{"formula": "LaVO4", "sg": "P2/c", "xc": "ML-DD-RSH-CAM", "estimated VBM–CBM gap [eV]": 5.31}
{"formula": "BaYBSe4", "sg": "P21/m, #11", "xc": "ML-HSE06", "estimated VBM–CBM gap [eV]": 2.14}
{"formula": "Si10Sn3Ir9Pd3Au3", "sg": "P4/mmm, #123", "xc": "ML-HSE06", "estimated VBM–CBM gap [eV]": 0.00}
{"formula": "TmGe4C4N", "sg": "Cmc21, #36", "xc": "ML-HSE06", "remark": "4f levels left out", "estimated VBM–CBM gap [eV]": 2.31}